Estimates from a network trained on simulations for possibly hypothetical materials (not first-principles results):

## Ba2Mg(BO3)2 (C2/m)
ML-r2SCAN meta-GGA results
remark: without LO-TO splitting
highest phonon wavenumber at q = 0 (without LO–TO splitting): 1224 cm^-1

## Ti3V6Mo4Pt6W4 (C2/m)
ML-r2SCAN meta-GGA results
estimated bandgap: 0.00 eV

## MnSn6O2N6H8 (C2/m)
ML-HSE06 hybrid DFT results
ε∞: 5.72

## Ni2Sn2OSe2F2 (I4/mmm), Ni migration by the interstitial mechanism, charge: 2, path: the easiest
ML-HSE06 on a learned potential's paths results
activation barrier for hopping: 0.63 eV

## RhRuTe (Pbca), (010) face
an ML model of the study of adsorption in HSE06 (starting from r²SCAN's structures) results
E_ads(H) from HSE06: -0.50 eV

## Cd4TeS3 (Pmn21)
ML-HSEsol results
εs: 8.9

## Fm-3m Pt (100) on top of P4_12_12 TeO2 (101)
ML-r²SCAN+rVV10 with HSE06 band edges results
remark: this method failed a lab check
n-type Schottky barrier: 2.07 eV

## Pm-3m ScPt (110) on top of P4_2/mnm ZnF2 (100), coincidence cell 3
ML-r²SCAN+rVV10 with HSE06 band edges results
remark: this method failed a lab check
n-type Schottky barrier: 0.87 eV

## Pm-3m PrMg (110) on top of R-3m Ca2PI (0001)
ML-r²SCAN+rVV10 with HSE06 band edges results
remark: this method failed a lab check; 4f levels left out
n-type Schottky barrier: 0.55 eV

## a-Bi0.95B0.05O1.5
ML-r²SCAN+rVV10 results
remark: a learned potential made the glass
tensile modulus: 40.2 GPa

## Sr2V3(PF6)F18 (R3m)
ML-HSE06 hybrid DFT results
estimated bandgap: 4.81 eV

## P3_121 AlAsO4 (0001)/Pnma SrCaGe (001) heterostructure
ML-r²SCAN+rVV10 with HSE06 band edges results
band offset VBM(AlAsO4) − VBM(SrCaGe): -5.32 eV

## ZnIn2Se4 (R-3m), zinc antisite on the indium site, optimal growth conditions for forming the defect
ML-r²SCAN+rVV10 with HSE06 band edges results
remark: further charges may be stable
midgap formation energy: 0.31 eV

## BaSrY2S5 (Fmmm)
ML-r²SCAN+rVV10 results
average lattice thermal conductivity κL at room temperature without isotope scattering (Boltzmann transport equation, r2SCAN): 2.06 W/m·K

## Ag2Ti4O9 (C2/m), hydrogen interstitial defect
ML-DD-RSH-CAM results
remark: further charges may be stable
donor level (1+/0) above Ev: 2.88 eV

## Na2CuGeO3As (Ama2)
an ML model of a calculation of effective masses (r²SCAN on HSE06's structure, without spin-orbit coupling) results
avg. mh*: 1.79 m₀

## a-Si0.54Li0.23B0.23O1.54
ML-r²SCAN with HSE06's shift results
remark: a learned potential made the glass; this method failed a lab check
estimated band gap energy by the Tauc method: 7.30 eV

## FeZn4Ni (I4/mcm), (100) surface
ML-r2SCAN meta-GGA results
vacuum work function: 4.22 eV

## Y3MgZr2In3Ir3Pd3 (Ama2)
ML-r2SCAN meta-GGA results
plasma frequency: 2.83 eV

## RuAl (110) bonded to TiO2-ended BaTiO3 (001) (cubic perovskite type)
ML-r²SCAN+rVV10 with HSE06 band edges results
n-type Schottky barrier: 0.11 eV

## a-Ge26Se46Te28
ML-r²SCAN+rVV10 results
remark: a learned potential made the glass
tensile modulus: 17.0 GPa

## Pr2Ti4O11 (C2/m), neutral Ti vacancy, Ti-rich
ML-r2SCAN meta-GGA results
formation enthalpy: 13.17 eV

## Fr2PtH6 (Fm-3m)
ML-r2SCAN meta-GGA results
conduction-band effective mass: 0.77 m₀

## Mg2ZnMoN4 (Pmn2_1)
ML-r2SCAN meta-GGA results
ε∞: 5.52